According to ML-r2SCAN+rVV10 with HSE06 band edges, hexagonal Al5C3N (0001) contacted by cubic RuAl (110) (remark: this method failed a lab check) has an electron barrier of 0.86 eV.

At the ML-r2SCAN+rVV10 with HSE06 band edges level, rhombohedral InSe (0001) contacted by hexagonal Mo2GaC (0001) (remark: this method failed a lab check) shows an electron barrier of 0.47 eV.

According to ML-r2SCAN+rVV10 with HSE06 band edges, orthorhombic NdRhO3 (001) contacted by hexagonal C (0001) (remark: this method failed a lab check; 4f levels left out) has an electron barrier of 1.27 eV.

At the ML-r2SCAN+rVV10 with HSE06 band edges level, orthorhombic PtO2 (010) contacted by tetragonal CuAl2 (101) (remark: this method failed a lab check) shows an electron barrier of 0.84 eV.

According to ML-r2SCAN+rVV10 with HSE06 band edges, tetragonal InPS4 (100) contacted by hexagonal PtSb (10-11) (remark: this method failed a lab check) has an electron barrier of 1.86 eV.

At the ML-r2SCAN+rVV10 with HSE06 band edges level, trigonal Pr2O2Se (01-11) contacted by body-centered tetragonal In (101) (remark: this method failed a lab check; 4f levels left out) shows an electron barrier of 1.10 eV.

At the ML-r2SCAN+rVV10 with HSE06 band edges level, I4/mmm Hf3Te2(001) on F-43m InP(100) (remark: this method failed a lab check) shows an electron barrier of 0.74 eV.

At the ML-r2SCAN+rVV10 with HSE06 band edges level, cubic CaO (100) contacted by orthorhombic Cu2GeTe3 (101) (remark: this method failed a lab check) shows an electron barrier of 2.90 eV.

According to ML-r2SCAN+rVV10 with HSE06 band edges, Fm-3m Au(111) on P4/nmm AgLaOS(001), fit 4 (remark: this method failed a lab check) has an electron barrier of 2.02 eV.

At the ML-r2SCAN+rVV10 with HSE06 band edges level, monoclinic HfS3 (001) contacted by fcc Cu (111) (remark: this method failed a lab check) shows an electron barrier of 0.24 eV.

According to ML-r2SCAN+rVV10 with HSE06 band edges, tetragonal PrOI (001) contacted by cubic TiN (100) (remark: this method failed a lab check; 4f levels left out) has an electron barrier of 0.43 eV.

At the ML-r2SCAN+rVV10 with HSE06 band edges level, orthorhombic SrSnO3 (001) contacted by cubic ZrRu (110) (remark: this method failed a lab check) shows an electron barrier of -0.23 eV.

According to ML-r2SCAN+rVV10 with HSE06 band edges, tetragonal CuAlSe2 (101) contacted by hexagonal NbN (10-10) (remark: this method failed a lab check) has an electron barrier of 1.65 eV.

According to ML-r2SCAN+rVV10 with HSE06 band edges, P-6m2 ZrTe(10-11) on P21/c ZrO2(11-1) (remark: this method failed a lab check) has an electron barrier of 0.68 eV.

According to ML-r2SCAN+rVV10 with HSE06 band edges, orthorhombic Sr2Ta2O7 (010) contacted by hexagonal NbN (10-10), lattice match 2 (remark: this method failed a lab check) has an electron barrier of 1.61 eV.

According to ML-r2SCAN+rVV10 with HSE06 band edges, Pm-3m VRh3(100) on F-43m AlP(110) (remark: this method failed a lab check) has an electron barrier of 0.78 eV.

At the ML-r2SCAN+rVV10 with HSE06 band edges level, cubic Y3Al5O12 (110) contacted by fcc Ag (111) (remark: this method failed a lab check) shows an electron barrier of 2.90 eV.

According to ML-r2SCAN+rVV10 with HSE06 band edges, half-Heusler YPtSb (110) contacted by TaN (10-10) (P-6m2) (remark: this method failed a lab check) has an electron barrier of 0.64 eV.

At the ML-r2SCAN+rVV10 with HSE06 band edges level, monoclinic Ta2O5 (110) contacted by rhombohedral SrSn2As2 (0001) (remark: this method failed a lab check) shows an electron barrier of 1.51 eV.

According to ML-r2SCAN+rVV10 with HSE06 band edges, tetragonal MgF2 (100) contacted by cubic YMg (111) (remark: this method failed a lab check) has an electron barrier of 1.65 eV.

According to ML-r2SCAN+rVV10 with HSE06 band edges, hexagonal Sr3GaN3 (0001) contacted by orthorhombic TiSi (110) (remark: this method failed a lab check) has an electron barrier of -0.50 eV.

At the ML-r2SCAN+rVV10 with HSE06 band edges level, rhombohedral LiCoO2 (0001) contacted by marcasite-type CuSe2 (010) (remark: this method failed a lab check) shows an electron barrier of 2.56 eV.

According to ML-r2SCAN+rVV10 with HSE06 band edges, P-3m1 TiSe2(0001) on R-3m AgScO2(0001) (remark: this method failed a lab check) has an electron barrier of 3.12 eV.

At the ML-r2SCAN+rVV10 with HSE06 band edges level, monoclinic Y2SiO5 (20-1) contacted by TiSi2 (021) (Cmcm) (remark: this method failed a lab check) shows an electron barrier of 2.16 eV.